Neural-network predictions for real and hypothetical materials:

Crystal & Symmetry & Case & Method & Remark & Result \\
\hline
molybdenum containing dissolved nickel at 700 kelvin & - & - & ML-r2SCAN & - & Gibbs free energy of grain boundary segregation -1.21 eV \\
ZnAs2O4 & P2_1/c, No. 14 & C_O & ML-r2SCAN+rVV10 with HSE06 band edges & further charges may be stable & acceptor ionization energy (0/1-) 2.45 eV \\
WErC4 & Pbam, No. 55 & (100) slab & ML-r2SCAN & - & work function 4.16 eV \\
a-SiO2/(Dy,Ge)O_x/a-HfO2 (Dy:Ge = 50:50 in the interlayer) & - & - & ML-r2SCAN & a learned potential made the glass; this method failed a lab check; the HfO2 is largely crystalline & ΔV_th -0.199 V \\
largely disordered AlCd/a-Al2O3 & - & - & ML-r2SCAN & a learned potential made the glass & unrelaxed W_ad 1.48 J m⁻² \\
Co6Sn2B & Fm-3m & (110) surface & ML-r2SCAN & - & work function 4.43 eV \\
ω-Hf & - & dilute limit of Mn doping & ML-r2SCAN & - & enthalpy of dissolution of the solute from its elemental form 0.48 eV \\
TiNbRu4Ga2 & P4/mmm & (110) surface & ML-PBEsol & - & surface energy per unit area 2.58 J m⁻² \\
Y2Ge & P-3m1, No. 164 & (0001) slab & an ML model of the study of adsorption in HSE06 (starting from r2SCAN's structures) & - & hydrogen adsorption energy calculated with the HSE06 hybrid functional -1.16 eV \\
Sn2Be2As3P & Fmm2, No. 42 & Al_Sn & ML-r2SCAN+rVV10 with HSE06 band edges & further charges may be stable & acceptor ionization energy (0/1-) 0.01 eV \\
amorphous bismuth-silicon-tellurium-selenium (39 at.% Bi, 8 at.% Si, 15 at.% Te and 38 at.% Se) & - & - & ML-r2SCAN+D3 & a learned potential made the glass & predicted E_g excluding tail states 1.47 eV \\
HgNaCsF4 & I4mm, No. 107 & - & ML-r2SCAN & - & valence-band hole effective mass 2.05 mₑ \\
Ta2B on β-Ga2O3(100) & - & - & ML-r2SCAN & - & interface energy 0.12 J m⁻² \\
CaCd2MgO4 & I-42m & - & ML-DD-r2SCANH with spin-orbit coupling & - & predicted bandgap 3.74 eV \\
KPtHf & P4/nmm, No. 129 & (112) slab & ML-r2SCAN & - & surface energy per unit area 0.50 J m⁻² \\
BeAg2GeTe3Se & Cm, No. 8 & Sb_Ge & ML-r2SCAN+rVV10 with HSE06 band edges & further charges may be stable & (1+/0) CTL above the VBM 0.24 eV \\
rhombohedral BaTiO3(11-20)/AlO2H(100) & - & - & ML-r2SCAN+rVV10 & this method failed a lab check & work of separation W_sep 1.01 J m⁻² \\
W3S4 & P-1 & (01-1) surface & ML-RPBE & - & RPBE adsorption energy of O 0.34 eV \\
amorphous SiO2/HfO2 with an oxide layer of 75% Tl and 25% La & - & - & ML-r2SCAN & a learned potential made the glass; this method failed a lab check; the HfO2 is largely crystalline & ΔV_th -1.061 V \\
Sc(0001)–antimonene monolayer interface & - & - & ML-r2SCAN+rVV10 with HSE06 band edges & this method failed a lab check & n-type SBH 1.05 eV \\
C12H12ClNO2S3 & C2, No. 5 & - & ML-r2SCAN+rVV10 & - & enthalpy of formation -0.13 eV atom⁻¹ \\
LiAgMgBr4 & Imma & - & ML-r2SCAN+rVV10 & - & valence-band hole effective mass 1.88 mₑ \\
Bi(0001) on ZnAl2O4(001) (spinel structure) & - & - & ML-r2SCAN+rVV10 with HSE06 band edges & - & n-type SBH 2.68 eV \\
PdGa(100)/Cu2ZnSiTe4(001) & - & - & ML-r2SCAN+rVV10 & this method failed a lab check & work of separation W_sep 1.05 J m⁻² \\
amorphous Hf57Sr38Al5 oxide & - & - & ML-r2SCAN+rVV10 & a learned potential made the glass & formation energy per atom (E_form) -3.57 eV atom⁻¹ \\
Co4Sn3Ge3Pd2 & Pm-3m, No. 221 & - & ML-r2SCAN & - & ρ(300 K) 22.7 μΩ cm \\
PtCa6O8 & I-4, No. 82 & 300 K & ML-r2SCAN & - & κ_lat without phonon-isotope scattering 7.0 W m⁻¹ K⁻¹ \\
In0.6875Al0.3125P/Hg0.25Zn0.75Te on InP(001) & - & - & ML-HSE06 + SOC & this method failed a lab check & valence band offset E_v(In0.6875Al0.3125P) − E_v(Hg0.25Zn0.75Te) -0.83 eV \\
amorphous Si-Y-O (cation ratio Si:Y = 58:42) & - & - & an ML model of a learned potential & - & mass density (ρ) 3.55 g/cc \\
amorphous Zr41Ta31Hf14Ti14 oxide & - & - & ML-r2SCAN with HSE06's shift & a learned potential made the glass; this method failed a lab check & predicted band gap energy by the Tauc method 4.51 eV \\
amorphous Si20.6B15.5Al3.9Zr3O18.2N38.7 & - & - & ML-r2SCAN & a learned potential made the glass & low-frequency dielectric constant 7.7 \\